Rough figures, taken from calculations and perturbed at random

{"formula": "Y2O3", "case": "Al_Y-V_Y pair, q = -3, bixbyite", "xc": "approximate r2SCAN", "rate-limiting migration barrier (in all three dimensions) [eV]": 1.69}
{"formula": "GaSb", "case": "Na_i in charge state +1, zinc-blende", "xc": "approximate r2SCAN", "migration barrier (in all three dimensions) [eV]": 1.07}
{"formula": "WS2", "case": "B interstitial in the -1 charge state, bulk 2H", "xc": "approximate HSE06", "diffusion barrier (within the (0 0 1) plane) [eV]": 1.78}
{"formula": "AlN", "sg": "P63mc", "case": "Hf on Al moving with a neighbouring V_Al in charge state -2, wurtzite", "xc": "approximate r2SCAN", "activation energy for migration (in all three dimensions) [eV]": 2.93}
{"formula": "quartz-type GeO2", "case": "interstitially diffusing In with charge +1", "xc": "approximate r2SCAN", "remark": "The lowest form's or the saddle's largest moves, in the smaller cell and then in HSE06, add up to over 0.8 Å, so HSE06's value is less sure", "kinetic barrier to long-range diffusion (along [0 0 1]) [eV]": 0.79}
{"formula": "BN", "sg": "F-43m", "case": "interstitial Ge diffusion, zinc-blende, charge 0", "xc": "approximate r2SCAN", "migration barrier (in all three dimensions) [eV]": 6.15}
{"formula": "ZnO", "sg": "P63mc", "case": "P_i carrying total charge +3, wurtzite", "xc": "approximate HSE06", "remark": "In r2SCAN a form with the displaced host atom further from the guest, or the host further rearranged, lies up to 0.3 eV below the lowest compact form; At the lowest form or the saddle a carrier is only weakly bound, and spreads over much of the supercell", "migration enthalpy (within the (0 0 1) plane) [eV]": 1.85}
{"formula": "SiO2", "case": "mobile interstitial Fe [+2], α-quartz, unpaired electrons: 4", "xc": "approximate r2SCAN", "energy barrier for diffusion (excluding formation) (along [0 0 1]) [eV]": 0.45}
{"formula": "zinc-blende ZnSe", "case": "-2 state of Cd on Zn moving with a neighbouring V_Zn", "xc": "approximate HSE06", "hopping barrier for long-range diffusion (in all three dimensions) [eV]": 1.23}
{"formula": "Al2O3", "case": "Ga_i carrying total charge +3, corundum", "xc": "approximate r2SCAN", "long-range migration barrier (in all three dimensions) [eV]": 2.57}
{"formula": "In2O3", "sg": "Ia-3", "case": "zirconium hopping via vacancies, bixbyite, on In's site, paired with a vacancy of In, charge -2", "xc": "approximate r2SCAN", "hopping barrier for long-range diffusion (in all three dimensions) [eV]": 3}
{"formula": "fcc Rh", "case": "substitutional Pt on the Rh sublattice diffusing with a Rh vacancy", "xc": "approximate r2SCAN", "long-range migration barrier (in all three dimensions) [eV]": 2.13}
{"formula": "Sc2O3", "sg": "Ia-3", "case": "Ga(Sc) diffusing via V(Sc) in charge state -3, bixbyite", "xc": "approximate r2SCAN", "migration energy (in all three dimensions) [eV]": 2.33}
{"formula": "Ni", "sg": "Fm-3m", "case": "Ti migration by the vacancy mechanism, fcc, on Ni's site, paired with a vacancy of Ni", "xc": "approximate r2SCAN", "activation energy for migration (in all three dimensions) [eV]": 1.48}
{"formula": "MoS2", "sg": "P63/mmc", "case": "interstitial Ge in charge state 0, bulk 2H", "xc": "approximate r2SCAN", "remark": "r2SCAN's barrier changed by -0.16 eV from the smaller supercell to the larger, so it may not be converged in the cell's size", "migration enthalpy (within the (0 0 1) plane) [eV]": 0.63}
{"formula": "BeO", "case": "+2 state of mobile interstitial Zr, wurtzite", "xc": "approximate r2SCAN", "remark": "If the spin changes on the way, to 2 unpaired electrons, the barrier in r2SCAN could be as low as 1.98 eV", "migration barrier (within the (0 0 1) plane) [eV]": 2.06}
{"formula": "Mo", "case": "substitutional Au on the Mo sublattice diffusing with a Mo vacancy, bcc", "xc": "approximate r2SCAN", "migration barrier (in all three dimensions) [eV]": 1.37}
{"formula": "ZrO2", "case": "vacancy-assisted Cl on O sites (with V_O) in charge state +1, monoclinic", "xc": "approximate r2SCAN", "remark": "At the highest saddle the closed shell isn't the lowest electronic state", "migration enthalpy (within the (1 0 0) plane) [eV]": 2.31}
{"formula": "SiC", "sg": "P63mc", "case": "interstitial Mn atom in the +1 charge state, 4H", "xc": "approximate r2SCAN", "remark": "The lowest form's or the saddle's largest moves, in the smaller cell and then in HSE06, add up to over 0.8 Å, so HSE06's value is less sure; At the highest saddle the closed shell isn't the lowest electronic state; If the spin changes on the way, to 2 unpaired electrons, the barrier in r2SCAN in the smaller cell could be as low as 3.01 eV; If the spin changes on the way, to 4 unpaired electrons, the barrier in r2SCAN could be as low as 2.41 eV; If the spin changes on the way, to 4 unpaired electrons, the barrier in HSE06 could be as low as 2.28 eV", "long-range migration barrier (within the (0 0 1) plane) [eV]": 3.1}